This document contains no calculations or measurements, only machine-learned estimates of what each named method would give. Some random noise has been added.

Question: For a single Se atom replacing Si at the ZrC/Si(111) interface (remark: an idealized interface), what is the interface segregation energy in ML-predicted r2SCAN? Answer: -2.7 eV.
The relaxed work of separation obtained with ML-predicted r2SCAN for the W(110)/Ta-ended tungsten carbide-type TaN(10-12) interface with 3.5 atoms of H per square nanometre (remark: not checked against measurements) is 3.95 J/m2.
For monoclinic ZrO2 with a single Sb atom replacing O sitting right next to Si occupying one O site, the binding energy (drop in energy from two distant neutral defects to one neutral pair) expected from ML-predicted HSE06 is -0.4 eV.
Q: What is the ML-predicted HSE06 binding energy for the nearest-neighbour configuration of the Pt adatom and a single Nb adatom in monolayer MoSe2 (remark: all defects neutral)? A: 3.2 eV.
The predicted neutral-pair binding energy (positive when the pair is more stable than its separate neutral parts) for a pair of adjacent defects in SiGe, ordered as zinc blende (the real alloy is random) comprising one Ca atom in place of a host Ge atom and an interstitial Li atom, using ML-predicted HSE06, is 1.9 eV.
Turning to one H atom in an interstitial position attached to a cluster of one P substituted next to a vacancy in silicon (remark: all defects neutral), the ML-predicted HSE06 interstitial-to-cluster binding energy amounts to 2.6 eV.
Turning to W substituting for Ge next to Ba on the Ge sublattice in Ge (remark: all defects neutral), the ML-predicted HSE06 defect-defect binding energy amounts to about 1.76 eV.
The entry for the Nb(110)-on-TiO2-ended BaTiO3(001) (cubic perovskite structure) interface carrying F at 13.7 atoms per nm² (remark: this method failed a lab check: a work of adhesion's change between two substrates) records the ML-predicted r2SCAN+rVV10 impurity-modified work of separation as about 1.1 J/m².
Applied to the 1NN complex of one N atom in place of a host O atom with substitutional Fe on the Sn site in litharge-type SnO, ML-predicted HSE06 gives the binding energy (drop in energy from two distant neutral defects to one neutral pair) as 0.82 eV.
With ML-predicted HSE06, the pairwise binding energy for substitutional C on the Al site with the S_O substitutional defect as its nearest neighbour in θ-Al2O3 (remark: all defects neutral) is 0.49 eV.
We report the ML-predicted HSE06 binding energy (neutral pair relative to its separate neutral parts, positive if bound) for Ge with the Cr_Ge substitutional defect sitting right next to the P_Ge substitutional defect as about 1.9 eV.
For the interfacial segregation energy (energy at the preferred interface site, taking the semiconductor interior as zero) of a substitutional As atom at an interface site in the TaN/Ge(111) stack (remark: an idealized interface), ML-predicted r2SCAN yields about -1.31 eV.
For Sb(0001)/Zr-ended aluminium diboride-type ZrB2(0001) with H at 6.7 atoms per nm² between film and substrate (remark: this method has passed no lab check, and failed one on pairs that react), ML-predicted r2SCAN+rVV10 gives the work of adhesion (energy per area to part the interface into relaxed surfaces, leaving the impurity where the energy is lower) as 1.30 J/m².
Checked the ML-predicted r2SCAN solute segregation energy (energy with the dopant at its preferred interface site less that with it in the semiconductor) for Al at a site normally held by Si at the interface of Mg on SiGe(001) (remark: an idealized interface) and got about -1.5 eV.
Applied to the AgMg(110)/Mg-ended MgB2(0001) (aluminium diboride structure) boundary decorated with F at a dose of 1.2e15 cm^-2 (remark: this method has passed no lab check, and failed one on pairs that react), ML-predicted r2SCAN+rVV10 gives the interfacial work of separation (both surfaces relaxed, impurity retained by the one that binds it more strongly) as 0.5 J/m2.
For interstitial O attached to a vacancy whose nearest neighbours include two Bi in Ge (Fd-3m), the attachment energy (one extra neutral interstitial joining a neutral cluster, positive if bound) at the ML-predicted HSE06 level of theory is about 1.60 eV.
ML-predicted r2SCAN predicts the dopant segregation energy (positive if the dopant prefers the semiconductor interior to every interface site) for the Ru_i defect where VNi3 meets Ge(110) (remark: an idealized interface) to be -2.23 eV.
